If I recall correctly, LiAg3Ti0.4Mn0.6Se4 has an ML-estimated band gap of 2.41 eV.
If I recall correctly, CsCu13 has an ML-estimated hardness of 160 HV.
If I recall correctly, ordered Si0.75Sn0.25Te has an ML-estimated shear modulus μ of 15.4 GPa.
If I recall correctly, Cs0.2Li1.8SO4 has an ML-estimated index of refraction of 1.49.
If I recall correctly, RbZn2RhCl1.4Br0.6O3 has an ML-estimated band gap of 2.73 eV.
If I recall correctly, Cu3GeRh (No. 198) has an ML-estimated lattice constant a of 4.477 Å.
If I recall correctly, Ba2LiTl4Ir has an ML-estimated melting point of 1167 K.
If I recall correctly, VBr has an ML-estimated band gap of 2.46 eV.
If I recall correctly, GaPSeS3 has an ML-estimated band gap of 3.44 eV.
If I recall correctly, K2CuCl4H4S2 has an ML-estimated Debye temperature of 220 K.
If I recall correctly, CaHoF5 has an ML-estimated formation enthalpy of -4.19 eV/atom.
If I recall correctly, Zn0.7Ga2Mn0.3Se4 has an ML-estimated band gap of 2.72 eV.